{"formula": "B₅O₆", "sg": "No. 2", "xc": "ML-r2SCAN meta-GGA", "electron effective mass [mₑ]": 2.43}
{"formula": "Ba/Hf-doped La₂O₃ glass (12 cation % Ba and 8 cation % Hf)", "xc": "ML-r2SCAN+rVV10", "remark": "a learned potential made the glass", "density (d) [g/cm3]": 6.31}
{"formula": "holmium ruthenium carbide Ho₃RuC₄", "sg": "No. 71", "case": "(1 1 0) slab", "xc": "ML-r2SCAN meta-GGA", "γ_surf [J/m^2]": 1.50}
{"formula": "TiC₃N", "sg": "No. 139", "xc": "ML-HSE06 hybrid DFT", "predicted bandgap [eV]": 0.00}
{"formula": "francium magnesium zirconium fluoride FrMgZrF₇", "sg": "No. 14", "xc": "ML-HSE06 hybrid DFT", "predicted bandgap [eV]": 8.55}
{"formula": "a-Ba₀.₉Lu₀.₁O₁.₀₅/GaN", "xc": "ML-r2SCAN with hybrid band edges", "remark": "a learned potential made the glass; this method failed a lab check", "electron injection barrier [eV]": 0.78}
{"formula": "Ca2Pd2Ge", "sg": "C2/c", "case": "(100) surface", "xc": "ML-r2SCAN meta-GGA", "γ_surf [J/m^2]": 0.92}
{"formula": "SrGd2Cu3O9", "sg": "P-1", "xc": "ML-r2SCAN+U", "plasma frequency [eV]": 1.33}